Values estimated by a neural network for real and hypothetical materials (not calculations).

formula	space group	system	method	remark	result
stack with a mixed oxide of vanadium (75%) and gadolinium (25%) between amorphous SiO2 and amorphous HfO2	-	-	ML-r2SCAN	a learned potential made the glass; this method failed a lab check; the HfO2 is largely crystalline	threshold shift -0.240 V
amorphous Ca40Sc35Al25 oxide	-	-	ML-r2SCAN+rVV10	a learned potential made the glass	density 3.25 g/cm³
K2PtS2(001) covered by Bi2O2Se(101)	-	-	ML-r2SCAN+rVV10	this method failed a lab check	work of separation 0.65 J/m²
amorphous silicon tantalum hafnium oxynitride (Ta/(Si+Ta+Hf) = 0.31, Hf/(Si+Ta+Hf) = 0.14, N/(N+O) = 0.14)	-	-	ML-r2SCAN	a learned potential made the glass	static dielectric constant 9.1
Mn4SbTe4 (001)	I-4, #82	-	ML-r2SCAN	-	surface energy 0.28 J/m²
Bi17W3O34	P1, #1	-	ML-r2SCAN+U	-	hole mass 14.9 m_e
(BrH4)2PbBiSn2F3	R3m, #160	-	ML-optB86b-vdW	-	energy of formation -0.72 eV per atom
NaLiSnTe2	Pnma, #62	Na–Sn antisite pair, charge: 0	ML-r2SCAN+rVV10	-	energy to exchange two nearby atoms 0.40 eV